* CdBa4O5 (#119): ML-r2SCAN total (electronic + ionic) dielectric constant 34.3
* Ac2ZnIrO6 (P21/c): ML-r2SCAN and HSE06 total (electronic + ionic) dielectric constant 22.3
* Ca3IrO5 (#12): ML-r2SCANh total (electronic + ionic) dielectric constant 16.2
* BaZn3S4 (P-43m): ML-r2SCAN total (electronic + ionic) dielectric constant 11.3
* HoAlO3 (R-3c): ML-HSE06 total (electronic + ionic) dielectric constant 27.1
* K2Na2Sm4Ta2O13 (#15): ML-r2SCAN total (electronic + ionic) dielectric constant 13.7
* SrMo3O6(PO4)2 (#11): ML-r2SCAN+U and HSE06 total (electronic + ionic) dielectric constant 10.0
* ZnInAlSe4 (#82): ML-r2SCANh total (electronic + ionic) dielectric constant 8.9
* RbSc(SO3)2 (#186): ML-r2SCAN total (electronic + ionic) dielectric constant 8.2
* RbTmO2 (#166): ML-r2SCAN and HSE06 total (electronic + ionic) dielectric constant 13.8
* BiCrO4Mg (#12): ML-r2SCAN total (electronic + ionic) dielectric constant 15.6
* InAl7N8 (Cm): ML-r2SCAN total (electronic + ionic) dielectric constant 8.6
* LaY4Al5O15 (#1): ML-r2SCAN+U, with HSE06's ε∞ total (electronic + ionic) dielectric constant 20.0
* TlFeCl4 (#52): ML-r2SCAN+U+rVV10 and HSE06 total (electronic + ionic) dielectric constant 9.0
* BaSrTiBi2S7 (P-4): ML-r2SCAN and r2SCAN+rVV10 total (electronic + ionic) dielectric constant 33.5
* Cd3V2O8 (P21/c): ML-PBEsol+U total (electronic + ionic) dielectric constant 13.9
* LuTa7O19 (#188): ML-r2SCAN and HSE06 total (electronic + ionic) dielectric constant 37.8
* MgCdTe2 (P-4m2): ML-r2SCANh total (electronic + ionic) dielectric constant 8.5
* Na2ZnB2O5 (#15): ML-r2SCANh total (electronic + ionic) dielectric constant 5.86
* Cu4ZrTe4 (I-42m): ML-r2SCAN+rVV10 total (electronic + ionic) dielectric constant 10.8
* YGeS3 (#14): ML-r2SCAN total (electronic + ionic) dielectric constant 15.7
* BiAsO3 (#11): ML-r2SCAN total (electronic + ionic) dielectric constant 28.9
* Ga2V4O13 (#12): ML-r2SCAN+U total (electronic + ionic) dielectric constant 35.4
* Ba8Be2GeSi5O16(BO3)4 (#3): ML-r2SCAN total (electronic + ionic) dielectric constant 9.0
* MnH2SiSbO6 (#12): ML-r2SCAN+U and HSE06 total (electronic + ionic) dielectric constant 7.9
* Hf(NO3)F (P-62c): ML-r2SCAN+U and HSE06 total (electronic + ionic) dielectric constant 10.1
* FeGaO3 (Pmn21): ML-r2SCAN total (electronic + ionic) dielectric constant 17.5
* Li6SbAs (#19): ML-r2SCAN and r2SCAN+rVV10 total (electronic + ionic) dielectric constant 15.0
* TcCl3 (#12): ML-PBEsol+U total (electronic + ionic) dielectric constant 6.46
* GdCuSiTe4Rh (#2): ML-r2SCAN and r2SCAN+rVV10 total (electronic + ionic) dielectric constant 19.4
* Ni2Sn2O7 (#70): ML-r2SCAN+U and PBEsol+U total (electronic + ionic) dielectric constant 16.7
* Ag4HfTe4 (I-42m): ML-r2SCAN and r2SCAN+rVV10 total (electronic + ionic) dielectric constant 9.0